Q: What does ML-r2SCAN+rVV10 give for Ca2CuO2Cl2 in bilayer form (remark: this method failed a lab check)?
A: The work of adhesion is 0.308 J/m².

Q: What does ML-DFT (r2SCAN) give for melt-quenched amorphous 42.9In2O3·57.1SiO2 (remark: a learned potential made the glass)?
A: The static dielectric constant ε0 is 10.7.

Q: What does ML-r2SCAN+rVV10 give for triclinic As4HgLi4Te3 (P1, no. 1)?
A: The bulk modulus K is 25.4 GPa.

Q: What does ML-r2SCAN+rVV10 give for Na2VMnH6 (P4/mnc)?
A: The bulk modulus K is 51.8 GPa.

Task: estimate the ML-r2SCAN+rVV10 result for NbCl4F6 (P21/c).
Answer: predicted E_gap 1.04 eV

Q: What does ML-DFT (r2SCAN) give for Sn3NTe2 (I4/mmm)?
A: The predicted E_gap is 0.00 eV.

Q: What does ML-DFT (r2SCAN) give for orthorhombic Ni3P4W (Pca21, no. 29)?
A: The bulk modulus K is 186 GPa.

Task: estimate the ML-DFT (r2SCAN) result for the osmium–hydrogen anti-site defect pair in hexagonal H6N6OsV2 (P63/mcm, no. 193) (charge: 0).
Answer: total energy change on exchanging the positions of two nearby atoms 4.40 eV

Q: What does ML-hybrid DFT (HSE06) give for the Al_Mn defect in triclinic K2LaMn2Se6Y (P-1, no. 2) (remark: further charges may be stable)?
A: The transition level ε(+/0) measured from the VBM is 2.20 eV.

Q: What does ML-r2SCANh give for monoclinic La2O11Te4 (P21/c, no. 14) (remark: without LO-TO splitting)?
A: The highest phonon wavenumber at q = 0 (without LO–TO splitting) is 800 cm^-1.

Task: estimate the ML-DFT (r2SCAN) result for hexagonal FeGa3 (P63/mmc, no. 194).
Answer: modulus of elasticity in shear 51 GPa

Q: What does ML-r2SCAN+U give for the (11-20) facet of rhombohedral F8La8Ni3O12Zn (R3m, no. 160) (from the bulk band edges)?
A: The ionisation energy is 4.79 eV.

Q: What does ML-DFT (r2SCAN) give for the (2 1 0) facet of cubic Ru7Sb16Zr6 (Fm-3m, no. 225)?
A: The surface energy is 1.01 J/m².

Task: estimate the ML-r2SCAN+U result for the (0 0 1) facet of monoclinic GeHfKNaO5 (P21, no. 4).
Answer: surface energy 0.68 J/m²

Q: What does ML-r2SCAN with HSE06's shift give for melt-quenched amorphous 51.5Bi2O3·48.5TeO2 (remark: a learned potential made the glass; this method failed a lab check)?
A: The predicted Tauc gap is 3.34 eV.

Q: What does ML-HSE06 + SOC give for the In0.4375Ga0.5625As0.0625P0.9375/Al0.875Ga0.125As0.1875P0.8125 heterojunction, pseudomorphic on AlP(001) (remark: this method failed a lab check)?
A: The Ev(first layer) - Ev(second layer) is 0.59 eV.

Task: estimate the ML-r2SCAN+rVV10 result for alpha-beryllium bromide (at a temperature of 300 K).
Answer: κ_lat without phonon-isotope scattering 2.53 W/m-K

Q: What does ML-DFT (r2SCAN) give for cubic GdInPt4 (F-43m, no. 216)?
A: The predicted E_gap is 0.00 eV.

Task: estimate the ML-r2SCAN+rVV10, without spin-orbit coupling, over all directions result for trigonal Br6In2Sn (P-31m, no. 162).
Answer: CBM effective mass 0.57 m0

Q: What does ML-DFT (r2SCAN) give for crystalline Hf3WC4/a-ZrO2, with 7 interfacial O atoms per nm² (remark: a learned potential made the glass; this method failed a lab check)?
A: The Φm,eff is 3.66 eV.

Q: What does ML-DFT (r2SCAN) give for the barium–thulium anti-site defect pair in monoclinic Ba4O13Tm6 (P21/c, no. 14) (charge: 0)?
A: The total energy change on exchanging the positions of two nearby atoms is 2.07 eV.

Q: What does ML-hybrid DFT (HSE06) give for BaNi2S4 (P21/m)?
A: The high-frequency dielectric constant ε∞ is 7.53.

Q: What does ML-HSE06, on the structure from r2SCAN+U give for monoclinic InNa4O6Sb (C2, no. 5)?
A: The high-frequency dielectric constant ε∞ is 3.07.

Task: estimate the ML-DFT (r2SCAN) result for the (01-11) facet of trigonal AuSi2Y (P-3m1, no. 164).
Answer: surface energy 0.91 J/m²